Estimates for ideal, clean interfaces

{"compound": "Nb6C5(11-1) [C2/m] on an IrGe(001) [Pnma] substrate", "method": "ML-predicted r²SCAN+rVV10", "work of interfacial separation [J m-2]": 3.47}
{"compound": "Si(100) [Fd-3m] on a ScF3(100) [Pm-3m] substrate", "method": "ML-predicted r²SCAN+rVV10", "work of interfacial separation [J m-2]": 0.96}
{"compound": "Pt(111) on top of Ta2C(01−11)", "method": "ML-predicted r²SCAN+rVV10", "remark": "this method has passed no lab check, and failed one on pairs that react", "work of separation (WoS) [J m-2]": 4.69}
{"compound": "CuAu3(100) [Pm-3m] on a MgF2(100) [P42/mnm] substrate", "method": "ML-predicted r²SCAN+rVV10", "remark": "this method failed a lab check: work of separation", "work of interfacial separation [J m-2]": 0.39}
{"compound": "Im-3m Cs(111) on P-6m2 MoC(10-11)", "method": "ML-predicted r²SCAN+rVV10", "work of interfacial separation [J m-2]": 0.68}
{"compound": "NbPd3(112) [I4/mmm] on a Rb2S(111) [Fm-3m] substrate", "method": "ML-predicted r²SCAN+rVV10", "remark": "this method failed a lab check: work of separation", "work of interfacial separation [J m-2]": 0.63}
{"compound": "Ir(111) [Fm-3m] on a Ba2ZrO4(110) [I4/mmm] substrate", "method": "ML-predicted r²SCAN+rVV10", "remark": "this method failed a lab check: work of separation", "work of interfacial separation [J m-2]": 1.55}
{"compound": "AlB2(10-11) [P6/mmm] on a Rh2O3(001) [Pbcn] substrate", "method": "ML-predicted r²SCAN+rVV10", "remark": "this method failed a lab check: work of separation", "work of interfacial separation [J m-2]": 3.64}
{"compound": "P-3m1 Sc2C(0001) on P63/mmc WSe2(0001)", "method": "ML-predicted r²SCAN+rVV10", "remark": "this method failed a lab check: work of separation", "work of interfacial separation [J m-2]": 2.03}
{"compound": "Ta2Si(101) [I4/mcm] on a W(100) [Pm-3n] substrate", "method": "ML-predicted r²SCAN+rVV10", "work of interfacial separation [J m-2]": 5.89}
{"compound": "Hf(0001) on Ti-ended Ti2AlN(0001) (211 MAX structure)", "method": "ML-predicted r²SCAN+rVV10", "remark": "this method has passed no lab check, and failed one on pairs that react", "work of separation (WoS) [J m-2]": 4.43}
{"compound": "Pm-3m YMg(111) on Pm-3m MgAu(111)", "method": "ML-predicted r²SCAN+rVV10", "work of interfacial separation [J m-2]": 2.89}
{"compound": "P4/mmm BaNb4O6(100) on P4/mmm TiAlN2(110) [rock salt (100)]", "method": "ML-predicted r²SCAN+rVV10", "work of interfacial separation [J m-2]": 4.04}
{"compound": "Fm-3m Pt(110) on F-43m ZnS(111)A", "method": "ML-predicted r²SCAN+rVV10", "remark": "this method failed a lab check: work of separation", "work of interfacial separation [J m-2]": 2.19}
{"compound": "Rh(111) on top of Al-terminated Nb2AlC(0001)", "method": "ML-predicted r²SCAN+rVV10", "remark": "this method has passed no lab check, and failed one on pairs that react", "work of separation (WoS) [J m-2]": 5.19}
{"compound": "R-3m YOF(0001) on Pmn21 Cu2CdGeS4(010)", "method": "ML-predicted r²SCAN+rVV10", "work of interfacial separation [J m-2]": 0.39}
{"compound": "TbHg(100) [Pm-3m] on a CaMoO4(001) [I41/a] substrate", "method": "ML-predicted r²SCAN+rVV10", "remark": "this method failed a lab check: work of separation", "work of interfacial separation [J m-2]": 2.51}
{"compound": "P6/mmm LaGa2(0001) on Fm-3m SrSe(100)", "method": "ML-predicted r²SCAN+rVV10", "remark": "this method failed a lab check: work of separation", "work of interfacial separation [J m-2]": 0.76}
{"compound": "BaBr2(001) [Pnma] on a BaMg2Bi2(0001) [P-3m1] substrate", "method": "ML-predicted r²SCAN+rVV10", "work of interfacial separation [J m-2]": 0.69}
{"compound": "Ni2Ge(100) [Pnma] on a TiAl3(112) [I4/mmm] substrate", "method": "ML-predicted r²SCAN+rVV10", "work of interfacial separation [J m-2]": 3.16}
{"compound": "HfC(100) [Fm-3m] on a Mo2B(211) [I4/mcm] substrate", "method": "ML-predicted r²SCAN+rVV10", "work of interfacial separation [J m-2]": 3.44}
{"compound": "Ta5Ge3(110) [I4/mcm] on a La2O2Se(0001) [P-3m1] substrate", "method": "ML-predicted r²SCAN+rVV10", "remark": "this method failed a lab check: work of separation", "work of interfacial separation [J m-2]": 2.1}
{"compound": "Nb3Si2(100) [P4/mbm] on a WP2(021) [Cmc21] substrate", "method": "ML-predicted r²SCAN+rVV10", "work of interfacial separation [J m-2]": 3.48}
{"compound": "AuSn(0001) [P63/mmc] on a W(110) [Im-3m] substrate", "method": "ML-predicted r²SCAN+rVV10", "work of interfacial separation [J m-2]": 3.25}